tetragonal ZrSb2(2 1 1) (space group I4/mcm) by ML-r²SCAN => electron work function 4.4 eV